Compound; Symmetry; Functional; Abbe number
F4O4Sn3; C2/c, no. 15; ML-r2SCAN+rVV10 shifted to the HSE06 gap; 39.0
Ga6Sr5Te15Zn; Ama2, no. 40; ML-r2SCAN shifted to the HSE06 gap; 6.9
Ba2Br6Sr; Immm, no. 71; ML-r2SCAN+rVV10 shifted to the HSE06 gap; 35.5
AcCsSe4Ti; P2_1/m, no. 11; ML-r2SCAN+rVV10 shifted to the HSE06 gap; 8.5
Cl3ISr2; P6_3mc, no. 186; ML-r2SCAN+rVV10 shifted to the HSE06 gap; 36.2
Cl2H8La5O3; C2/m, no. 12; ML-r2SCAN+rVV10 shifted to the HSE06 gap; 10.9
CuO8S2Sr; P-1, no. 2; ML-r2SCAN shifted to the HSE06 gap; 57.3
CoRu2S2O4F12; P-1; ML-r2SCAN+U+rVV10 shifted to the HSE06 gap; 13.8
C23H32O6; P1, no. 1; ML-r2SCAN+rVV10 shifted to the HSE06 gap; 41.8
O4PdS; C2/c, no. 15; ML-r2SCAN shifted to the HSE06 gap; 16.2
Br6Na2Ti; R-3, no. 148; ML-r2SCAN+rVV10 shifted to the HSE06 gap; 6.15
C5Cl7FO4; P2_1/c, no. 14; ML-r2SCAN+rVV10 shifted to the HSE06 gap; 41.6
AlF6Rh; C2, no. 5; ML-r2SCAN+rVV10 shifted to the HSE06 gap; 40.8
LaLuO6Te; P2_12_12_1, no. 19; ML-r2SCAN shifted to the HSE06 gap; 46.8
Nb4P2H7C6N3; P-1, no. 2; ML-r2SCAN+rVV10 shifted to the HSE06 gap; 8.2
K6Li2STe3; Pm-3, no. 200; ML-r2SCAN+rVV10 shifted to the HSE06 gap; 11.3